Values estimated by a neural network for materials that may not exist (not calculations)

Calculations on TlZn(SO4)Cl(10-2) surface (space group P21/c) (from the bulk band edges) with ML-HSE yield an ionization potential of 7.94 eV.